Estimated by a model fitted to DFT

Formula	Symmetry	Case	Theory	Remark	Result
Cu2O	Pn-3m	Sr_Cu-Zr_Cu complex	estimated HSE06	-	binding energy for Sr_Cu(+1) + Zr_Cu(-1) → Sr_Cu–Zr_Cu(0) 0.85 eV
wurtzite GaN	-	one F atom in an interstitial position as a nearest neighbour of the C-on-N substitution	estimated HSE06	shallow levels aren't counted	transition level above valence band (0/-1) 1.82 eV
HfZrO4	Pc	Au interstitial carrying total charge +1, ordered ferroelectric	ML-HSE06	-	migration barrier 1.22 eV
quartz-type GeO2	-	Al substituting for Ge and an extra Cr atom between lattice sites on neighbouring sites	surrogate HSE06	shallow levels aren't counted	thermodynamic charge transition level (+1/0) from the valence band 4.07 eV
beta-Ga2O3	C2/m	Sc_Ga substitutional defect adjacent to the O vacancy	ML-estimated HSE06	-	charge-conserving binding energy for Sc_Ga(0) + v_O(+2) → Sc_Ga–v_O(+2) -0.09 eV
4H-SiC	P63mc	In_Si substitutional defect adjacent to one Ge atom in place of a host C atom	estimated HSE06	-	binding energy for Ge_C(0) + In_Si(-1) → Ge_C–In_Si(-1) -0.41 eV
wurtzite ZnO	P63mc	complex of sodium on the zinc site and a sodium interstitial	ML-estimated HSE06	-	binding energy at E_F = the conduction band's bottom 0.74 eV
monoclinic HfO2	P21/c	As substituting for Hf in the first coordination shell of the H_i defect	ML-estimated HSE06	-	binding energy of the neutral pair 3.28 eV
wurtzite BeO	-	complex of a Ga_O substitution and a Se_O substitution	ML-estimated HSE06	shallow levels aren't counted	transition level below conduction band (-2/-3) 2.01 eV
bixbyite In2O3	-	C on O's site next to interstitial Cu	estimated HSE06	shallow levels aren't counted	+5/+3 level, VBM-referenced 1.71 eV
zinc-blende GaAs	-	complex of La substituting for Ga and Li in place of one Ga atom	ML-estimated HSE06	-	binding energy (positive if they attract) (La_Ga(0) + Li_Ga(-1) → La_Ga–Li_Ga(-1)) 0.27 eV
Al2O3	-	Ru(i)^+2, θ-phase	estimated r2SCAN	-	migration barrier 1.38 eV
c-Si	-	O atom at an interstitial site beside a Cr atom at an interstitial site	surrogate HSE06	-	E_B (neutral) 0.55 eV
quartz (SiO2)	P3221	K_i-K_i pair	ML-HSE06	-	Fermi-level-dependent binding energy at the conduction band's bottom -0.3 eV
zinc-blende AlAs	F-43m	nearest-neighbor pair of Sr substituting for Al and Si on the Al site	ML-predicted HSE06	shallow levels aren't counted	transition level above valence band (+2/+1) 0.03 eV
zinc-blende ZnSe	-	Pt_i^+1	ML-estimated r2SCAN	-	migration barrier 0.38 eV